Rough figures, taken from calculations and perturbed at random.

Approximate r²SCAN activation energy for diffusion for Al migration by the vacancy mechanism in Pt (Fm-3m, fcc, on Pt's site, paired with a vacancy of Pt): about 1.09 eV.
In this work, the migration barrier for 3D diffusion for interstitial fluorine (F_i) diffusion in rhombohedral LiTaO3 (No. 161, q=-1) at the approximate r²SCAN level is about 0.67 eV.
The approximate r²SCAN prediction for the charge-state transition level (+2/+1) referenced to the VBM of lanthanum at the aluminum position next to the oxygen vacancy in alpha-Al2O3 (No. 167) is about 3.8 eV.
The approximate dielectric-dependent hybrid+SOC number for the E_v(β-Al1.5In0.5O3) - E_v(β-Ga2O3) of the β-Al1.5In0.5O3/β-Ga2O3 interface, coherently strained to (010)-oriented β-AlGaO3 (remark: this method failed a lab check: barrier for holes) is -0.3 eV.
Result for hydrogen in an interstitial position next to a native oxygen interstitial in m-ZrO2, approximate HSE06 level, binding energy E_b (energy cost of separating the pair) for Fermi level at the host's own trapped hole's level: about -1.20 eV.
Evaluating the metastable charge-state transition level (+1/0) under the CBM for carbon at the oxygen position next to fluorine at the oxygen position in HfO2 (No. 29) with approximate HSE06 gives about 3.0 eV.
